Machine-learning estimates for real and hypothetical materials

Task: estimate the ML-r²SCAN+rVV10 result for GaAc₃C(110) [Pm3̄m].
Answer: work function 2.29 eV

Q: What does ML-r2SCAN give for the amorphous alumina/AgFe interface (remark: a learned potential made the glass; this method failed a lab check)?
A: The effective work function is 4.08 eV.

Task: estimate the ML-HSE06 result for Ta₂Mn₄O₉ [Cc].
Answer: electronic permittivity 4.31

Task: estimate the ML-r2SCAN result for amorphous 58.2SiO₂–19.1Y₂O₃–12.1B₂O₃–10.6Al₂O₃ (mol%) (remark: a learned potential made the glass).
Answer: static dielectric constant 8.0

Task: estimate the ML-r2SCAN result for In₃Ag₃Sc₂ [Pmmm].
Answer: phonon-limited resistivity at 300 K 18.1 μΩ cm

Q: What does ML-r2SCAN give for the (112) surface of YSm2Si4N7 [P1]?
A: The surface energy is 1.57 J/m².

Q: What does ML-r2SCAN give for Mn₆CaAs₄ [Ibam]?
A: The bulk modulus is 59 GPa.

Q: What does ML-r2SCAN give for Sr2BeO3 [C2/c]?
A: The formation energy is -2.96 eV per atom.

Task: estimate the ML-r2SCAN result for InFeB₂O₆ [R3̄] (remark: without LO-TO splitting).
Answer: highest zone-center phonon 1231 cm⁻¹

Task: estimate the ML-r2SCAN result for the AlGaN₂(101̄0)–YAu interface.
Answer: interface energy -0.28 J/m²

Task: estimate the ML-r2SCAN result for amorphous Si₀.₆₅B₀.₂₅Mg₀.₁O₀.₈₃₃N₀.₆₂₈ (remark: a learned potential made the glass).
Answer: static dielectric constant 5.98

Q: What does ML-r2SCAN give for the amorphous zirconia/CdNi interface, interfacial oxygen 4.5 nm⁻² (remark: a learned potential made the glass; this method failed a lab check)?
A: The effective work function is 4.69 eV.

Q: What does ML-r2SCAN give for amorphous 55ZrO₂–45HfO₂ (mol%) (remark: a learned potential made the glass)?
A: The static dielectric constant is 22.0.

Q: What does ML-r2SCAN give for a neutral N vacancy in ScHf7N10 [P1] (N-rich)?
A: The formation energy is 4.03 eV.

Task: estimate the ML-r2SCAN result for La3Pt4In4 [Immm].
Answer: estimated band gap 0.00 eV

Task: estimate the ML model of a learned potential result for amorphous Si₂₁Se₃₉Te₄₀.
Answer: density 4.14 g/cm³

Q: What does ML-r²SCAN+rVV10 with HSE06 band edges give for a S antisite on the Te site in Ca₄Te₃S [P2₁2₁2] (in the growth that favours it most) (remark: further charges may be stable)?
A: The formation energy with Fermi level in mid gap is 0.17 eV.

Q: What does ML-r²SCAN+rVV10 with HSE06 band edges give for hexagonal indium nitride (101̄0) grown on monoclinic bismuth vanadate (010)?
A: The valence offset (film less substrate) is 1.17 eV.

Task: estimate the ML-r²SCAN+rVV10 result for tetragonal iron(II) fluoride (110) grown on hexagonal Ta₅N₆(101̄0), lattice match 2 (remark: this method failed a lab check).
Answer: work of separation 2.61 J/m²

Q: What does ML-r2SCAN give for AgCu₅Pd₄ [P4/mmm]?
A: The plasma frequency is 5.96 eV.

Q: What does an ML model of the study of adsorption in HSE06+D4 (starting from r²SCAN's structures) give for Pd₈Os₃(311) [C2/m]?
A: The adsorption energy of CO by HSE06+D4 is -2.48 eV.

Q: What does ML-r²SCAN+rVV10 with HSE06 band edges give for 1L-Sb₂Te₃/yttrium(0001) (remark: this method failed a lab check)?
A: The electron barrier is -0.13 eV.

Q: What does ML-r²SCAN+rVV10 with HSE06 band edges give for Fm-3m SrF2(111) on P-4m2 Ga2AsP(001) [zincblende (100)]?
A: The valence offset (film less substrate) is -5.83 eV.

Q: What does ML-r²SCAN on a learned potential's paths give for Agᵢ diffusion in AgPd₆Hf [P4/mmm] (path: the easiest)?
A: The migration barrier is 0.32 eV.

Task: estimate the ML-r2SCAN result for Si₆GeCN₈ [C2] (temperature: 300).
Answer: mean lattice thermal conductivity with one isotope of each element at 300 K by the Boltzmann equation in r2SCAN 146 W/(m K)

Q: What does ML-r2SCAN give for the (041) surface of Fe2Pt3Cu [Cmmm]?
A: The work function is 4.69 eV.

Task: estimate the ML-r²SCAN+rVV10 result for magnesium(0001) bonded to C-ended ditungsten carbide (110) (ζ-Fe2N type) (remark: this method failed a lab check).
Answer: work of separation 2.32 J/m²

Q: What does ML-r²SCAN+rVV10 give for cubic rubidium fluoride (100) grown on B2 NdHg(110) (remark: this method failed a lab check)?
A: The work of separation is 0.70 J/m².

Task: estimate the ML-r2SCAN result for the gallium nitride (0001)–PtTe interface.
Answer: interface energy 1.25 J/m²

Q: What does ML-r2SCAN give for HgSi₄C₄ [P3m1]?
A: The hole mass is 0.64 m_e.

Task: estimate the ML-r²SCAN with HSE06's shift result for amorphous 73HfO₂–27WO₃ (mol%) (remark: a learned potential made the glass; this method failed a lab check).
Answer: estimated Tauc gap 4.15 eV

Q: What does ML-r2SCAN give for Mo3ZnSi5 [C2]?
A: The formation energy is -0.36 eV per atom.